amorphous Ba55Ta35Ti10 oxide by ML-r2SCAN with HSE06's shift (remark: a learned potential made the glass; this method failed a lab check) => estimated Tauc gap 5.0 eV
LaSc2Si2Au4(101) surface (space group Pnma, #62) by ML-r2SCAN+rVV10 => work function 3.6 eV
V6W5Zn (space group Immm, #71) by ML-DFT (r2SCAN) => plasma frequency 4.1 eV
MoRh3/AlN(10-10) stack by ML-DFT (r2SCAN) => interface energy 2.6 J/m²
Zr3FeO (space group Cmcm) by ML-DFT (r2SCAN) => phonon-limited resistivity at 300 K 93 μΩ cm
YAu2Ga3 (space group C2/m, #12) by ML-DFT (r2SCAN) => shear modulus 31 GPa
Zr7TaO16 (space group P1, #1) by ML-r2SCAN+U (remark: without LO-TO splitting) => highest zone-center phonon 758 cm⁻¹
Se-Ge-As glass (24 at.% Ge and 7 at.% As, balance Se) by an ML model of a learned potential => density 3.9 g/cm³
TiAl(101) on a Nb2O5(111) (B-type pentoxide structure) substrate by ML-r2SCAN+rVV10 (remark: this method failed a lab check) => work of separation 2.2 J/m²
Mn2PtB2 (space group Cmmm, #65) by ML-DFT (r2SCAN) => bulk modulus 187 GPa
ML BiOBr on a Ta2Se electrode by ML-r2SCAN+rVV10 => unrelaxed work of separation 0.3 J/m²
K6Ba4Sb2Rh9Cl21O24 (space group C2/c, #15) by ML-DFT (r2SCAN) (remark: without LO-TO splitting) => highest zone-center phonon 886 cm⁻¹